ML estimates for real and hypothetical materials (not first-principles results)

With ML-r²SCAN+rVV10, we obtain for Pb-terminated PbTiO₃(100) with an In(101) overlayer (remark: this method failed a lab check) a work of separation of 0.52 J/m2. With ML-r²SCAN+rVV10, we obtain for RhSi(001) with a Fe(110) overlayer (remark: this method failed a lab check) a work of separation of 3.88 J/m2. With ML-r²SCAN+rVV10, we obtain for BaF₂(111) with an Al(111) overlayer (remark: this method failed a lab check) a work of separation of 0.47 J/m2. Calculations on Ba(110) on TiSi-ended Ti5Si3(0001) (Mn5Si3 structure) with ML-r²SCAN+rVV10 (remark: this method failed a lab check) yield a work of separation of 1.71 J/m2.